ML-HSE06 predicts that N replacing Te in BaCuScTe2Se (Cmcm, orthorhombic) (remark: further charges may be stable) has a (1-/0) defect level above the top of the valence band of 0.01 eV.
ML-HSE06 gives N replacing O in mullite-type Bi2Al4O9 (remark: further charges may be stable) a (0/1+) defect level above the top of the valence band of 0.66 eV.
ML-r2SCAN with hybrid band edges predicts that the ML MoS2–a-Y2O3 interface (remark: a learned potential made the glass; this method failed a lab check) has a conduction band offset (CBO, Y2O3 relative to MoS2) of 3.39 eV.
ML-r2SCAN+rVV10 predicts that amorphous Sn-Bi-Zn-O (cation ratio Sn:Bi:Zn = 72:18:10) (remark: a learned potential made the glass) has a Young modulus of 105 GPa.